{"formula": "chalcopyrite AgAlTe₂", "case": "N on the Te site", "xc": "ML-HSE06 hybrid DFT", "remark": "further charges may be stable", "acceptor ionization energy (0/−) [eV]": 0.04}
{"formula": "ordered Mg₀.₇₅Cd₀.₂₅Se", "sg": "P4̄3m", "case": "Li on the Mg site", "xc": "ML-r2SCAN+rVV10 with HSE06 band edges", "remark": "further charges may be stable", "acceptor ionization energy (0/−) [eV]": 0.91}
{"formula": "ordered BeSe₀.₅S₀.₅", "sg": "P4̄m2", "case": "N on the Se site", "xc": "ML-HSE06 hybrid DFT", "remark": "further charges may be stable", "acceptor ionization energy (0/−) [eV]": 0.20}
{"formula": "ordered BeCu₂SnSe₀.₅S₃.₅", "sg": "P1̄", "case": "Cu antisite on the Sn site", "xc": "ML-HSE06 hybrid DFT", "remark": "further charges may be stable", "acceptor ionization energy (0/−) [eV]": 0.25}
{"formula": "AgIn₂AsS₂", "sg": "I4̄m2", "case": "F on the S site", "xc": "ML-r2SCAN+rVV10 with HSE06 band edges", "remark": "further charges may be stable", "acceptor ionization energy (0/−) [eV]": 0.83}
{"formula": "Na₈N₂Te", "sg": "I4₁md", "case": "interstitial N", "xc": "ML-r2SCAN with HSE06 band edges", "remark": "further charges may be stable", "acceptor ionization energy (0/−) [eV]": 1.79}
{"formula": "Na3PO4", "sg": "Pmn21", "case": "Na vacancy", "xc": "ML-r2SCAN with HSE06 band edges", "remark": "further charges may be stable", "acceptor ionization energy (0/−) [eV]": 1.77}
{"formula": "Al3AsP2", "sg": "Cc", "case": "C on P's site", "xc": "ML-r2SCAN+rVV10 with HSE06 band edges", "remark": "further charges may be stable", "acceptor ionization energy (0/−) [eV]": 0.06}
{"formula": "BaMgF4", "sg": "Cmc21", "case": "O on F's site", "xc": "ML-HSE06 hybrid DFT", "remark": "further charges may be stable", "acceptor ionization energy (0/−) [eV]": 4.36}
{"formula": "β-KBH₄", "case": "Si on the B site", "xc": "ML-HSE06 hybrid DFT", "remark": "further charges may be stable", "acceptor ionization energy (0/−) [eV]": 5.57}
{"formula": "CuInSiS4", "sg": "I-4", "case": "F on S's site", "xc": "ML-r2SCAN with HSE06 band edges", "remark": "further charges may be stable", "acceptor ionization energy (0/−) [eV]": 1.93}
{"formula": "WSe₂", "sg": "P6₃/mmc", "case": "As on the Se site", "xc": "ML-r2SCAN+rVV10 with HSE06 band edges", "remark": "further charges may be stable", "acceptor ionization energy (0/−) [eV]": 0.08}